Estimates for ideal, clean interfaces

[ML-r2SCAN+rVV10] tetragonal CoPt(101)/cubic dysprosium oxide (110) stack (remark: this method failed a lab check: work of separation): ideal work of separation (W_sep) = 1.41 J/m^2
[ML-r2SCAN+rVV10] Al(111) on InTaO4(010) (wolframite structure) (remark: this method failed a lab check: a work of adhesion's change between two substrates): separation work = 1.74 J/m^2
[ML-r2SCAN+rVV10] CuAu(101) on TiB(210) (FeB structure) (remark: this method has passed no lab check, and failed one on pairs that react): separation work = 3.32 J/m^2
[ML-r2SCAN+rVV10] L12 trinickel silicide (110)/silicon carbide (110) (F-43m) stack (remark: this method failed a lab check: work of separation): ideal work of separation (W_sep) = 3.94 J/m^2
[ML-r2SCAN+rVV10] cubic niobium-tin(100)/orthorhombic antimony trisulfide (100) stack (remark: this method failed a lab check: work of separation): ideal work of separation (W_sep) = 2.6 J/m^2
[ML-r2SCAN+rVV10] tetragonal titanium trialuminide (001)/cubic sodium bromide (100) stack (remark: this method failed a lab check: work of separation): ideal work of separation (W_sep) = 0.43 J/m^2
[ML-r2SCAN+rVV10] P-6m2 WC(10-10) on Pm-3m Pd3Sn(111): ideal work of separation (W_sep) = 3.05 J/m^2
[ML-r2SCAN+rVV10] Pm-3m PdCu3(110) on Pnma LaYO3(001) (remark: this method failed a lab check: work of separation): ideal work of separation (W_sep) = 1.42 J/m^2
[ML-r2SCAN+rVV10] hexagonal Mo2GaC(0001)/L12 VIr3(100) stack: ideal work of separation (W_sep) = 6.71 J/m^2
[ML-r2SCAN+rVV10] tetragonal V3B2(201)/cubic sodium chloride (100) stack (remark: this method failed a lab check: work of separation): ideal work of separation (W_sep) = 0.57 J/m^2
[ML-r2SCAN+rVV10] orthorhombic scandium monosilicide (010)/orthorhombic bismuth sulfide (100) stack (remark: this method failed a lab check: work of separation): ideal work of separation (W_sep) = 1.28 J/m^2
[ML-r2SCAN+rVV10] hcp thallium(10-10)/orthorhombic indium(I) iodide (001) stack (remark: this method failed a lab check: work of separation): ideal work of separation (W_sep) = 0.44 J/m^2
[ML-r2SCAN+rVV10] Pm-3m YZn(110) on Fm-3m Cu(110): ideal work of separation (W_sep) = 3.29 J/m^2
[ML-r2SCAN+rVV10] I4/mcm Pt3Ge(101) on Im-3m V(111): ideal work of separation (W_sep) = 5.25 J/m^2
[ML-r2SCAN+rVV10] C2/c Ta6S(100) on C2/c LuNbO4(010) (remark: this method failed a lab check: work of separation): ideal work of separation (W_sep) = 1.6 J/m^2
[ML-r2SCAN+rVV10] Ca(001) on YPO4(100) (zircon structure) (remark: this method failed a lab check: a work of adhesion's change between two substrates): separation work = 0.97 J/m^2
[ML-r2SCAN+rVV10] hexagonal beryllium(0001)/cubic TbHg(111) stack: ideal work of separation (W_sep) = 2.42 J/m^2
[ML-r2SCAN+rVV10] tetragonal Y2BiO2(103)/MAX-phase V2GaC(0001) stack: ideal work of separation (W_sep) = 2.61 J/m^2
[ML-r2SCAN+rVV10] P63/mcm Hf5Al3N(10-10) on P-62m TaN(10-11): ideal work of separation (W_sep) = 3.24 J/m^2
[ML-r2SCAN+rVV10] cubic sodium chloride (110)/rhombohedral lanthanum aluminate (01-12) stack: ideal work of separation (W_sep) = 0.71 J/m^2
[ML-r2SCAN+rVV10] Pm-3m TmTl(100) on P63/mmc Zr3Al3C5(0001): ideal work of separation (W_sep) = 2.67 J/m^2
[ML-r2SCAN+rVV10] fcc lead(111)/cubic ScPd3(111) stack: ideal work of separation (W_sep) = 2.12 J/m^2
[ML-r2SCAN+rVV10] Im-3m Ta(110) on I-42d SiO2(001) (remark: this method failed a lab check: work of separation): ideal work of separation (W_sep) = 2.76 J/m^2
[ML-r2SCAN+rVV10] hexagonal LaZn5(0001)/cubic rubidium selenide (111) stack (remark: this method failed a lab check: work of separation): ideal work of separation (W_sep) = 0.71 J/m^2